A fitted model's guesses for possibly hypothetical materials:

calcium indium antimonide CaIn2Sb2 (Cmmm) by ML-r²SCAN+rVV10 → estimated band gap 0.00 eV